# ML estimates for possibly hypothetical materials

formula  space group  system  functional  remark  result
NiW2O6  C2/m  -  ML-r²SCAN  without LO-TO splitting  maximum zone-center phonon frequency (no LO-TO splitting) 839 cm-1
Ir8Pt8BeGe7  R-3m  -  ML-r²SCAN  -  formation energy per atom -0.32 eV atom⁻¹
C9H18Nb2O3S  P-1  -  ML-HSE06  -  predicted energy gap 3.47 eV
junction between Ga0.1875In0.8125As and indium arsenide on a (001) GaSb substrate  -  -  ML-HSE06 with spin–orbit coupling  this method failed a lab check  ΔEc (second layer relative to the first layer) 0.00 eV
iridium(111) in contact with dimolybdenum carbide (101)  -  -  ML-r2SCAN+rVV10  this method failed a lab check  ideal work of separation (W_sep) 4.45 J/m^2
Ba2YbSbO6  Fm-3m  at T = 300 K  ML-r²SCAN  -  phonon thermal conductivity of the isotopically pure crystal 5.5 W/(m K)
Rh4Zn3Ga  I4/mmm  -  ML-r²SCAN  -  ωp 6.47 eV
TlBiO2  C2/c  -  ML-r2SCAN+rVV10  -  hole mass 1.27 m_0
RbCr2SnW2O13  Imm2  -  ML-r2SCAN+U  without LO-TO splitting  maximum zone-center phonon frequency (no LO-TO splitting) 930 cm-1
tetragonal tellurium dioxide (101) with a cubic titanium nitride (100) overlayer, lattice match 2  -  -  ML-r2SCAN+rVV10 with HSE06 band edges  this method failed a lab check  n-type barrier height 1.19 eV
ZrOSe  P213  neutral O monovacancy, O-rich  ML-r²SCAN  -  formation energy E_f 5.79 eV
Au  Fm-3m  dilute Cr solute  ML-r²SCAN  -  solution energy relative to the elemental solute -0.25 eV
AgInTe3  P21/c  -  ML-G0W0 with spin-orbit coupling  -  predicted energy gap 0.83 eV
Pd3(PO4)F3  R3  -  ML-r²SCAN  without LO-TO splitting  maximum zone-center phonon frequency (no LO-TO splitting) 990 cm-1
BaSr2SnSe4  Imma  -  ML-r2SCAN+rVV10  -  formation energy per atom -1.87 eV atom⁻¹
La4Rh2O9  R3  Rh-on-La antisite defect  ML-r2SCAN with HSE06 band edges  further charges may be stable  (0/-) CTL above the VBM 1.52 eV
ErZr2Sn  Cmcm  (111) surface  ML-r²SCAN  -  workfunction 3.73 eV
Mn4Rh2Pd3  P-3m1  -  ML-r²SCAN  -  ωp 3.25 eV
KCdAu3(CN)6  P312  -  ML-r²SCAN  -  effective mass of electrons 0.48 m_0
BaTi8MoFe26AlO5(100) surface  I4mm  -  ML-r²SCAN  -  meta-GGA (r2SCAN) adsorption energy for *H -0.88 eV
Sr5Zr2N6  P-1  -  ML-r²SCAN  -  effective mass of electrons 0.42 m_0
Li6MgAl2  R-3m  -  ML-r²SCAN  -  predicted energy gap 0.00 eV
Ta6Ru7Ni16  Fm-3m  -  ML-r²SCAN  -  αV/3 at 300 K 8.1 ppm/K
VO(IO4)  P4/n  -  ML-r2SCAN+rVV10  -  predicted energy gap 2.15 eV
Mg2YCr3Se8  R-3m  -  ML-r²SCAN  without LO-TO splitting  maximum zone-center phonon frequency (no LO-TO splitting) 299 cm-1
Y2PdGa  Pmma  -  ML-r²SCAN  -  formation energy per atom -0.77 eV atom⁻¹
TiMnO3(0001) surface  R-3  from the bulk band edges  ML-r2SCAN+U  -  ionization potential (IP) 4.54 eV
Na8Ba3Ca3Si4N12  C2  -  ML-r²SCAN  -  high-frequency dielectric constant ε∞ (r2SCAN) 4.72
amorphous Co72La19Nb9  -  -  ML-r²SCAN  a learned potential made the glass  formation energy per atom (E_form) 0.08 eV atom⁻¹
Mg3Tm4O9  R3  -  ML-r²SCAN  -  high-frequency dielectric constant ε∞ (r2SCAN) 3.55
junction between In0.125Al0.5625Ga0.3125N and Al0.875In0.125N on a (0001) GaN substrate  -  -  ML-HSE06 with spin–orbit coupling  this method failed a lab check  ΔEc (second layer relative to the first layer) 0.39 eV
RbSbCl4F2  P42/m  -  ML-HSE06  -  predicted energy gap 3.90 eV